Surrogate-model predictions

Within estimated r2SCAN+rVV10, a cubic Ir(100)/cubic CdF2(110) stack (remark: this method failed a lab check: work of separation) is found to have a separation work of 1.17 J m⁻².
Within estimated r2SCAN+rVV10, a SiC(100) (F-43m)/tetragonal Rb2CaH4(001) stack is found to have a separation work of 2.2 J m⁻².